Wherever a method is named below, the value is a machine-learned estimate of what it would give, not a calculation or measurement. Some random noise has been added.

Here the overall cluster binding energy (all species neutral, positive when more stable than the fully separated parts) for a vacancy whose nearest neighbours include two Se and one Zn in germanium is given by ML-predicted HSE06 as about 5.51 eV.
The entry for SiC (F-43m) containing one Ti atom in an interstitial position and substitutional Ca on the Si site as nearest neighbours records the ML-predicted HSE06 pair binding energy (neutral charge states, negative if unbound) as about 3.61 eV.
The ML-predicted HSE06 result for the pair binding energy of Pd substituting for B adjacent to the Fe_i defect in bulk hexagonal BN (remark: all defects neutral) is 2.5 eV.
In ML-predicted HSE06, the pair stabilization energy (energy saved by combining two neutral defects into a neutral complex) associated with Ta at an interstitial site adjacent to one Sc atom in an interstitial position in SiGe (F-43m) is 1.18 eV.
The ML-predicted HSE06 result for the binding energy (drop in energy from two distant neutral defects to one neutral pair) of N substituting for O in the first coordination shell of substitutional C on the In site in In2O3 (Ia-3) is about 2.56 eV.
For interstitial Au paired with interstitial Ni at nearest-neighbour distance in SiGe (F-43m), we find the ML-predicted HSE06 neutral-pair binding energy to be 1.3 eV.
